Approximate values from a learned model (not first-principles results).

1. amorphous SiO₂/HfO₂ stack with an oxide layer whose cations are 50% magnesium and 50% thorium: ML-r2SCAN (remark: a learned potential made the glass; this method failed a lab check; the HfO2 is largely crystalline) ΔVth -0.34 V
2. amorphous SiO₂/HfO₂ stack with an oxide layer whose cations are 75% calcium and 25% tin: ML-r2SCAN (remark: a learned potential made the glass; this method failed a lab check; the HfO2 is largely crystalline) ΔVth -0.69 V
3. amorphous SiO₂/HfO₂ stack with an oxide layer whose cations are 75% vanadium and 25% strontium: ML-r2SCAN (remark: a learned potential made the glass; this method failed a lab check; the HfO2 is largely crystalline) ΔVth -0.47 V
4. amorphous SiO₂/HfO₂ stack with an oxide layer whose cations are 75% sodium and 25% polonium: ML-r2SCAN (remark: a learned potential made the glass; this method failed a lab check; the HfO2 is largely crystalline) ΔVth -1.49 V
5. a-SiO₂/a-HfO₂ (oxide layer: 50% Dy + 50% Y, 3.6×10¹⁴ cations/cm²): ML-r2SCAN (remark: a learned potential made the glass; this method failed a lab check; the HfO2 is largely crystalline) ΔVth -0.39 V
6. amorphous SiO2/HfO2 with an oxide layer of Sr, at 3.6×10¹⁴ cations/cm²: ML-r2SCAN (remark: a learned potential made the glass; this method failed a lab check; the HfO2 is largely crystalline) ΔVth -1.15 V
7. amorphous SiO2/HfO2 with an oxide layer of 50% Ti and 50% Tb: ML-r2SCAN (remark: a learned potential made the glass; this method failed a lab check; the HfO2 is largely crystalline) ΔVth -0.20 V
8. amorphous SiO2/HfO2 with an oxide layer of 75% W and 25% In: ML-r2SCAN (remark: a learned potential made the glass; this method failed a lab check; the HfO2 is largely crystalline) ΔVth -0.21 V
9. amorphous SiO₂/HfO₂ stack with an oxide layer whose cations are 75% scandium and 25% calcium: ML-r2SCAN (remark: a learned potential made the glass; this method failed a lab check; the HfO2 is largely crystalline) ΔVth -0.33 V
10. amorphous SiO₂/HfO₂ stack with an oxide layer whose cations are 50% lutetium and 50% rubidium: ML-r2SCAN (remark: a learned potential made the glass; this method failed a lab check; the HfO2 is largely crystalline) ΔVth -1.13 V
11. amorphous SiO₂/HfO₂ stack with an oxide layer whose cations are 50% boron and 50% mercury: ML-r2SCAN (remark: a learned potential made the glass; this method failed a lab check; the HfO2 is largely crystalline) ΔVth -0.68 V
12. amorphous SiO2/HfO2 with an oxide layer of 75% Te and 25% Bi: ML-r2SCAN (remark: a learned potential made the glass; this method failed a lab check; the HfO2 is largely crystalline) ΔVth -0.82 V